{"compound": "a-MgO–Ta2O5–HfO2 (67.1 mol% MgO, 17.6 mol% Ta2O5, 15.3 mol% HfO2)", "method": "ML-r2SCAN with HSE06's shift", "remark": "a learned potential made the glass; this method failed a lab check", "predicted Tauc gap [eV]": 5.1}
{"compound": "a-HfO2–PbO (97 mol% HfO2, 3 mol% PbO)", "method": "ML-r2SCAN with HSE06's shift", "remark": "a learned potential made the glass; this method failed a lab check", "predicted Tauc gap [eV]": 5.1}
{"compound": "a-SiO2–BaO (76 mol% SiO2, 24 mol% BaO)", "method": "ML-r2SCAN with HSE06's shift", "remark": "a learned potential made the glass; this method failed a lab check", "predicted Tauc gap [eV]": 6.3}
{"compound": "a-Hf0.8Si0.12Y0.08O1.17N0.53", "method": "ML-r2SCAN with HSE06's shift", "remark": "a learned potential made the glass; this method failed a lab check", "predicted Tauc gap [eV]": 3.8}
{"compound": "a-Sn36Sb33Se15S16 (at.%)", "method": "ML-r2SCAN with HSE06's shift", "remark": "a learned potential made the glass; this method failed a lab check", "predicted Tauc gap [eV]": 0.3}
{"compound": "a-TiO2–Ta2O5–Y2O3–ZrO2 (51.3 mol% TiO2, 17.9 mol% Ta2O5, 10.3 mol% Y2O3, 20.5 mol% ZrO2)", "method": "ML-r2SCAN with HSE06's shift", "remark": "a learned potential made the glass; this method failed a lab check", "predicted Tauc gap [eV]": 4.3}
{"compound": "a-La2O3–PbO–Bi2O3 (40.6 mol% La2O3, 49.6 mol% PbO, 9.8 mol% Bi2O3)", "method": "ML-r2SCAN with HSE06's shift", "remark": "a learned potential made the glass; this method failed a lab check", "predicted Tauc gap [eV]": 2.8}
{"compound": "amorphous Si52Ca48 oxynitride with 9% N", "method": "ML-r2SCAN with HSE06's shift", "remark": "a learned potential made the glass; this method failed a lab check", "predicted Tauc gap [eV]": 5.7}
{"compound": "amorphous Zr69Nb24La7 oxynitride with 36% N", "method": "ML-r2SCAN with HSE06's shift", "remark": "a learned potential made the glass; this method failed a lab check", "predicted Tauc gap [eV]": 3.2}
{"compound": "a-Al2O3–TiO2 (56.2 mol% Al2O3, 43.8 mol% TiO2)", "method": "ML-r2SCAN with HSE06's shift", "remark": "a learned potential made the glass; this method failed a lab check", "predicted Tauc gap [eV]": 4.3}
{"compound": "amorphous Sr58Al42 oxynitride with 31% N", "method": "ML-r2SCAN with HSE06's shift", "remark": "a learned potential made the glass; this method failed a lab check", "predicted Tauc gap [eV]": 3.2}
{"compound": "a-Ge27As32Se41 (at.%)", "method": "ML-r2SCAN with HSE06's shift", "remark": "a learned potential made the glass; this method failed a lab check", "predicted Tauc gap [eV]": 1.1}
{"compound": "a-MgO–Al2O3–BaO (55.9 mol% MgO, 24.2 mol% Al2O3, 19.9 mol% BaO)", "method": "ML-r2SCAN with HSE06's shift", "remark": "a learned potential made the glass; this method failed a lab check", "predicted Tauc gap [eV]": 4.9}
{"compound": "amorphous Y61Ge26Zr13 oxide", "method": "ML-r2SCAN with HSE06's shift", "remark": "a learned potential made the glass; this method failed a lab check", "predicted Tauc gap [eV]": 5.2}
{"compound": "a-Ge23Si29Te48 (at.%)", "method": "ML-r2SCAN with HSE06's shift", "remark": "a learned potential made the glass; this method failed a lab check", "predicted Tauc gap [eV]": 0.8}
{"compound": "a-Ge50Se2S48 (at.%)", "method": "ML-r2SCAN with HSE06's shift", "remark": "a learned potential made the glass; this method failed a lab check", "predicted Tauc gap [eV]": 1.0}